Compound & Symmetry & Case & Method & Median phonon group velocity (heat-carrying modes) [km s⁻¹] \\
\hline
Bi2CaZrO6 & R3 & at 300 K & ML-r2SCAN & 2.2 \\
BaCrF₅ & P2₁2₁2₁, no. 19 & T/K = 300 & ML-r2SCAN & 2.0 \\
CaSiAsP & I2₁2₁2₁, no. 24 & T/K = 300 & ML-r2SCAN+rVV10 & 2.4 \\
CdHgGe2Bi2Te8 & P3 & at 300 K & ML-r2SCAN+rVV10 & 1.21 \\
ZnAsS3 & R-3 & at 300 K & ML-r2SCAN+rVV10 & 2.7 \\
ordered Zr₀.₄Ti₀.₆SiO₄ & F222, no. 22 & T/K = 300 & ML-r2SCAN & 3.8 \\
BaCr(SO₃)F₂ & P6₃/m, no. 176 & T/K = 300 & ML-r2SCAN & 2.1 \\
GePtTe & P2₁/c, no. 14 & T/K = 300 & ML-r2SCAN & 2.2 \\
BiScTeO₆ & P3̄1c, no. 163 & T/K = 300 & ML-r2SCAN & 2.3 \\
Ga₅Sb₃S₃ & Pmm2, no. 25 & T/K = 300 & ML-r2SCAN+rVV10 & 1.9 \\
TmAgW2O8 & P1 & at 300 K & ML-r2SCAN+U & 2.0 \\
NiW6O13 & P-43m & at 300 K & ML-r2SCAN+U & 2.9 \\